# Machine-learning estimates for known or invented materials (not calculations)

monoclinic ReGe [C2/m]
functional: ML-r2SCAN meta-GGA
resistivity times mean free path along best axis: 14.8 ×10⁻¹⁶ Ω m²

rhombohedral Mg$_{5}$AlGa$_{2}$ [R3m]
functional: ML-r2SCAN meta-GGA
resistivity times mean free path along best axis: 12.4 ×10⁻¹⁶ Ω m²

orthorhombic ZrV$_{2}$C$_{3}$ [Immm]
functional: ML-r2SCAN meta-GGA
resistivity times mean free path along best axis: 10.0 ×10⁻¹⁶ Ω m²

triclinic Sc$_{12}$In$_{3}$Ag$_{8}$Pt$_{2}$Au$_{9}$ [P1]
functional: ML-r2SCAN meta-GGA
resistivity times mean free path along best axis: 17.4 ×10⁻¹⁶ Ω m²

Pt4Au5P [Cmcm]
functional: ML-r2SCAN meta-GGA
resistivity times mean free path along best axis: 12.7 ×10⁻¹⁶ Ω m²

HfMgGa2 [Cmcm]
functional: ML-r2SCAN meta-GGA
resistivity times mean free path along best axis: 15.2 ×10⁻¹⁶ Ω m²

monoclinic Rh$_{5}$Pt$_{7}$ [Pm]
functional: ML-r2SCAN meta-GGA
resistivity times mean free path along best axis: 4.95 ×10⁻¹⁶ Ω m²

hexagonal Sc$_{2}$Zn$_{3}$Al [P6$_{3}$/mmc]
functional: ML-r2SCAN meta-GGA
resistivity times mean free path along best axis: 12.9 ×10⁻¹⁶ Ω m²

orthorhombic Ba$_{2}$Mg$_{3}$Zn$_{6}$ [Cmmm]
functional: ML-r2SCAN meta-GGA
resistivity times mean free path along best axis: 13.0 ×10⁻¹⁶ Ω m²

orthorhombic HfGaB$_{3}$ [Imma]
functional: ML-r2SCAN meta-GGA
resistivity times mean free path along best axis: 14.4 ×10⁻¹⁶ Ω m²

hexagonal BaCu$_{5}$Si$_{3}$ [P$\bar{6}$m2]
functional: ML-r2SCAN meta-GGA
resistivity times mean free path along best axis: 11.3 ×10⁻¹⁶ Ω m²

tetragonal InNiAgPd$_{2}$Rh [I4/mmm]
functional: ML-r2SCAN meta-GGA
resistivity times mean free path along best axis: 12.5 ×10⁻¹⁶ Ω m²

tetragonal Tl$_{2}$Ni$_{9}$Ag [P4/mmm]
functional: ML-r2SCAN meta-GGA
resistivity times mean free path along best axis: 11.0 ×10⁻¹⁶ Ω m²

orthorhombic BaPd$_{2}$Zn$_{5}$ [Immm]
functional: ML-r2SCAN meta-GGA
resistivity times mean free path along best axis: 11.1 ×10⁻¹⁶ Ω m²

rhombohedral Mg$_{12}$PdAu$_{6}$ [R$\bar{3}$]
functional: ML-r2SCAN meta-GGA
resistivity times mean free path along best axis: 15.6 ×10⁻¹⁶ Ω m²

orthorhombic Y$_{3}$GaSe [Pnma]
functional: ML-r2SCAN+rVV10
resistivity times mean free path along best axis: 21.4 ×10⁻¹⁶ Ω m²

monoclinic Ta$_{2}$NbTe$_{6}$ [C2/m]
functional: ML-r2SCAN+rVV10
resistivity times mean free path along best axis: 21.6 ×10⁻¹⁶ Ω m²

orthorhombic Ca$_{2}$Zn$_{3}$Si [Pmc2$_{1}$]
functional: ML-r2SCAN meta-GGA
resistivity times mean free path along best axis: 17.3 ×10⁻¹⁶ Ω m²

tetragonal Hf$_{3}$Sc$_{4}$Zn [P4/mmm]
functional: ML-r2SCAN meta-GGA
resistivity times mean free path along best axis: 12.4 ×10⁻¹⁶ Ω m²

orthorhombic Ge$_{2}$Cu$_{2}$Ga$_{3}$ [Cmcm]
functional: ML-r2SCAN meta-GGA
resistivity times mean free path along best axis: 11.2 ×10⁻¹⁶ Ω m²

hexagonal Y$_{3}$Sc$_{4}$Te$_{8}$ [P$\bar{6}$m2]
functional: ML-r2SCAN meta-GGA
resistivity times mean free path along best axis: 25.7 ×10⁻¹⁶ Ω m²

rhombohedral Hf$_{2}$Mg$_{3}$Ta$_{2}$Mn$_{3}$Ir$_{2}$ [R$\bar{3}$m]
functional: ML-r2SCAN meta-GGA
resistivity times mean free path along best axis: 23.9 ×10⁻¹⁶ Ω m²

orthorhombic Ba$_{14}$Mg$_{2}$RuPt$_{7}$ [Pnnm]
functional: ML-r2SCAN meta-GGA
resistivity times mean free path along best axis: 48.6 ×10⁻¹⁶ Ω m²

orthorhombic YPt$_{2}$Si [Pnma]
functional: ML-r2SCAN meta-GGA
resistivity times mean free path along best axis: 19.8 ×10⁻¹⁶ Ω m²

rhombohedral Sc$_{2}$NiIr$_{6}$S$_{18}$ [R3m]
functional: ML-r2SCAN+U
resistivity times mean free path along best axis: 66.7 ×10⁻¹⁶ Ω m²

tetragonal BaMgGaGe$_{2}$ [I$\bar{4}$m2]
functional: ML-r2SCAN meta-GGA
resistivity times mean free path along best axis: 15.9 ×10⁻¹⁶ Ω m²

Sr3Pd2Zn4 [C2/m]
functional: ML-r2SCAN meta-GGA
resistivity times mean free path along best axis: 13.5 ×10⁻¹⁶ Ω m²

monoclinic LiReBr$_{6}$ [C2/m]
functional: ML-r2SCAN+rVV10
resistivity times mean free path along best axis: 47.3 ×10⁻¹⁶ Ω m²

Zn2Rh4GaSi [P4/mmm]
functional: ML-r2SCAN meta-GGA
resistivity times mean free path along best axis: 18.7 ×10⁻¹⁶ Ω m²

orthorhombic Cs$_{2}$LiCrS$_{4}$ [Fddd]
functional: ML-r2SCAN+rVV10
resistivity times mean free path along best axis: 67.5 ×10⁻¹⁶ Ω m²

monoclinic Zr$_{8}$C$_{4}$O$_{3}$ [C2/m]
functional: ML-r2SCAN meta-GGA
resistivity times mean free path along best axis: 17.7 ×10⁻¹⁶ Ω m²

tetragonal ZrPt$_{2}$Ru [P4/mmm]
functional: ML-r2SCAN meta-GGA
resistivity times mean free path along best axis: 9.1 ×10⁻¹⁶ Ω m²